Values estimated by a neural network for known or invented materials

1. FeRu gate on a-HfSiO4, with 2 O/nm² at the interface: ML-r2SCAN (remark: a learned potential made the glass; this method failed a lab check) effective work function 4.85 eV
2. AlAs(001)–NbGa3 interface: ML-r²SCAN with HSE06 band edges (remark: this method failed a lab check) electron barrier 0.76 eV
3. BeHgSi2N4 (I-4), (100) surface: ML-r2SCAN ionization potential 5.38 eV
4. orthorhombic HfTi5Rh6 (Immm): ML-r2SCAN plasma frequency 3.38 eV
5. tetragonal Ca4Tc3Te4SO24 (I-4): ML-r²SCAN+rVV10 (remark: without LO-TO splitting) highest zone-center phonon 927 cm-1
6. β-Ga2O3(010)–Be interface: ML-r2SCAN interface energy -1.92 J/m²
7. YOF(0001)/Na(110) interface: ML-r²SCAN+rVV10 (remark: this method failed a lab check) work of separation 0.27 J/m²
8. rhombohedral RbPrS2 (R-3m), at 300 K: ML-r²SCAN+rVV10 isotopically pure lattice thermal conductivity 3.8 W/(m K)
9. hexagonal BaAl2O4 (barium aluminate) (P6122): ML-r2SCAN hole mass 3.9 m_e
10. bilayer ZrGeI: ML-r²SCAN+rVV10 (remark: this method failed a lab check) work of separation 0.323 J/m²
11. rhombohedral Rb4La3YSn4S12 (R3): ML-r²SCAN+rVV10 hole mass 1.12 m_e
12. orthorhombic CuAgAuZn2(110) surface (Cmcm): ML-r2SCAN surface energy 1.04 J/m2
13. MgPdF6 (P-421c): ML-r2SCAN static dielectric constant 5.02
14. monoclinic AuGaSiO5 (C2/m): ML-r2SCAN hole mass 2.63 m_e
15. rhombohedral Ti(SeO4)2 (R3): ML-r2SCAN electron effective mass 2.8 m_e
16. Si0.59Al0.41O1.15N0.43 glass: ML-HSE06 (remark: a learned potential made the glass) predicted gap with tail states 4.63 eV
17. tetragonal Cs3Hf18Ag2Te10 (P4/nmm): ML-r²SCAN+rVV10 bulk modulus 44.9 GPa
18. La (Fm-3m), dilute Sn solute: ML-r2SCAN heat of solution from its element -1.79 eV
19. tetragonal Sc2AlGa8Ru6Se3 (P4/mmm): ML-PBEsol resistivity at 300 K 43.2 μΩ cm
20. rhombohedral SrCa3CdO5 (R3m): ML-r2SCAN electronic permittivity by r2SCAN 3.86
21. In0.9375Ga0.0625As0.9375Sb0.0625/In0.125Al0.4375Ga0.4375Sb on InP(001): ML-HSE06 + SOC (remark: this method failed a lab check) electron barrier from the first layer into the second 1.07 eV
22. trigonal Ba6As3HI2 (P-3m1): ML-r²SCAN+rVV10 hole mass 3.5 m_e
23. AgIrS2 (P63/mmc): ML-HSE06 predicted band gap 1.83 eV
24. orthorhombic Hf3Co2Ir(010) surface (Cmmm): ML-r2SCAN work function 4.18 eV
25. rhombohedral BiNi2MnO6 (R3): ML-r²SCAN+U (remark: without LO-TO splitting) highest zone-center phonon 598 cm-1
26. P-3m1 Ti2O(0001) on P63/mmc MgMoN2(10-12): ML-r²SCAN+rVV10 (remark: this method failed a lab check) work of separation 4.25 J/m²
27. monoclinic Zn2Sn2As3P (C2), H_{i}, in the growth that favours it most: ML-r²SCAN+rVV10 with HSE06 band edges (remark: further charges may be stable) formation energy with Fermi level in mid gap 1.50 eV
28. LaNb2Al4 (I4/mmm), (103) surface: ML-PBEsol work function 3.58 eV
29. Pmc21 AlInN2(110) [wurtzite (10-10)] on I4/mmm Bi2O2Se(103): ML-r²SCAN+rVV10 (remark: this method failed a lab check) work of separation 1.62 J/m²
30. Sr2TeSe (R3m): ML-r2SCAN electronic permittivity 4.88
31. SrSeO3 (P21/m), La on Sr's site: ML-r²SCAN with HSE06 band edges (remark: further charges may be stable) transition level above valence band (+1/0) 3.70 eV
32. tetragonal TbCo2Ge2 (I4/mmm), pair of Ge_Co and Co_Ge antisite defects, charge: 0: ML-r2SCAN energy to exchange two nearby atoms 2.75 eV